These calculated values have been blurred a little, so none is exact

Compound; Space group; Case; Functional; Remark; Result
quartz-type GeO2; -; complex of silicon at a germanium site and the germanium vacancy; approximate HSE06; "Si_Ge–v_Ge(-4) may not be converged; Si_Ge–v_Ge can rearrange into a lower defect; v_Ge(-4) may not be converged; v_Ge can rearrange into a lower defect"; energy lowering upon pairing, Si_Ge(0) + v_Ge(-4) → Si_Ge–v_Ge(-4) -0.49 eV
zinc-blende GaAs; -; nearest-neighbor pair of S substituting for As and S replacing an As atom; approximate HSE06; the host may rearrange around S_As–S_As(0); binding energy (Fermi level at the conduction band's bottom) 0.38 eV
InGaZnO4; P2/m; 1NN complex of the V_In defect with N on the O sublattice, an ordered alloy; approximate HSE06; -; pair binding energy for a Fermi level at the conduction band's bottom -0.82 eV
corundum (Al2O3); -; single C atom replacing O and Si occupying one Al site on neighbouring sites; approximate HSE06; "the host may rearrange around C_O–Si_Al(+7); C_O–Si_Al(+7) may not be converged; C_O(+6) may not be converged"; charge-conserving binding energy for C_O(+6) + Si_Al(+1) → C_O–Si_Al(+7) -2.38 eV